Machine-learning estimates, not calculations

Compound, Method, Remark, Ideal work of separation [J/m^2]
bcc Li(110) on a cubic LaNi2(100) substrate, ML-estimated r²SCAN+rVV10, -, 1.53
C40 NbGe2(10-10) on a hexagonal MoSe2(0001) substrate, ML-estimated r²SCAN+rVV10, this method failed a lab check: work of separation, 0.78
orthorhombic LaAsTe(001) on a tetragonal XeF2(101) substrate, ML-estimated r²SCAN+rVV10, -, 2.59
cubic ScS(100) on an orthorhombic FeAl3Si2(001) substrate, ML-estimated r²SCAN+rVV10, -, 1.43
cubic CrN(100) on a cubic PbTe(100) substrate, ML-estimated r²SCAN+rVV10, -, 0.68
R-3m PdCoO2(01-15) on P42/mnm TaO2(110), ML-estimated r²SCAN+rVV10, -, 2.57
P-3m1 SrMg2Bi2(0001) on R-3 Y6WO12(10-11), ML-estimated r²SCAN+rVV10, -, 1.56
tetragonal Ni2B(101) on an orthorhombic YGe(001) substrate, ML-estimated r²SCAN+rVV10, -, 3.02